Values estimated by a neural network for possibly hypothetical materials:

Formula, Space group, Case, Method, Remark, Transition level above valence band (0/-1) [eV]
rubidium tungstate (Rb₂WO₄), C2/m, vanadium dopant on a W site, ML-r2SCAN with HSE06 band edges, further charges may be stable, 2.60